Estimates for ideal, clean interfaces

{"compound": "cubic GaP(110)/trigonal BaMg2As2(0001) junction", "method": "ML-estimated r2SCAN+rVV10", "W_sep [J/m^2]": 0.8}
{"compound": "orthorhombic Sb2Se3(101)/cubic Ge(110) junction", "method": "ML-estimated r2SCAN+rVV10", "W_sep [J/m^2]": 0.7}
{"compound": "cubic CoAl(110)/rhombohedral KTbS2(10-14) junction", "method": "ML-estimated r2SCAN+rVV10", "remark": "this method failed a lab check: work of separation", "W_sep [J/m^2]": 1.3}
{"compound": "cubic YSb(100)/tetragonal NbRu(101) junction", "method": "ML-estimated r2SCAN+rVV10", "W_sep [J/m^2]": 2.4}